Estimates, from a fitted model

compound | ML-estimated highest zone-centre phonon frequency [cm⁻¹]
intermetallic LiTa₃ = 356
BaRu₂Ge₂ (barium ruthenium germanide) = 296
Pr₃GaHg₂Te₂Se₆ = 248
Al₄SnO₈ (aluminum tin oxide) (space group C2/m, No. 12) = 879
Fe₀.₇Co₀.₃Se (iron cobalt selenide) = 281
Cu₂.₉₈Cl₀.₀₂NPd₀.₁₇₅ = 646
Y₁.₈Sc₀.₂O₃ (yttrium scandium oxide) = 625
TiFeBi₀.₈₅Nd₀.₁₅PbO₆ = 711